Machine-learning estimates, not calculations

## Pnma Ni2Ge(100)/Pbcn V2C(110) interface
surrogate r²SCAN+rVV10 results
ideal work of separation (W_sep): 4.55 J m-2

## Cm AlGa3N4(010) [wurtzite (11-20)] on Pcca BiGaO3(010)
surrogate r²SCAN+rVV10 results
ideal work of separation (W_sep): 1.13 J m-2

## Ce(111) deposited on tugarinovite-type WO2(111)
surrogate r²SCAN+rVV10 results
remark: this method has passed no lab check, and failed one on pairs that react
separation work: 2.58 J m-2

## C2/m CuAl(11-2)/Fm-3m PbSe(110) interface
surrogate r²SCAN+rVV10 results
remark: this method failed a lab check: work of separation
ideal work of separation (W_sep): 1.2 J m-2

## Cmcm NbB(111) on P42/m PdS(110)
surrogate r²SCAN+rVV10 results
remark: this method failed a lab check: work of separation
ideal work of separation (W_sep): 2.44 J m-2

## P42/mnm CoGa3(001)/P63/mmc Tm(0001) interface
surrogate r²SCAN+rVV10 results
ideal work of separation (W_sep): 3.39 J m-2

## Pm-3m PrB6(111)/P63/mmc Al5C3N(0001) interface
surrogate r²SCAN+rVV10 results
remark: this method failed a lab check: work of separation
ideal work of separation (W_sep): 1.2 J m-2

## Pm-3m NdCd(110) on Pna21 LiB3O5(100)
surrogate r²SCAN+rVV10 results
remark: this method failed a lab check: work of separation
ideal work of separation (W_sep): 1.03 J m-2

## P21/c LaTaO4(100) on R-3 ZnSnF6(01-12)
surrogate r²SCAN+rVV10 results
ideal work of separation (W_sep): 0.65 J m-2

## Cmcm TaB(111)/Pnma GaO2H(100) interface
surrogate r²SCAN+rVV10 results
remark: this method failed a lab check: work of separation
ideal work of separation (W_sep): 1.39 J m-2

## Pm-3m YbPd(110) on P-3m1 BaMg2Sb2(0001)
surrogate r²SCAN+rVV10 results
remark: this method failed a lab check: work of separation
ideal work of separation (W_sep): 1.28 J m-2

## NiAl(110) on MoN(0001) (δ-MoN structure)
surrogate r²SCAN+rVV10 results
remark: this method has passed no lab check, and failed one on pairs that react
separation work: 2.89 J m-2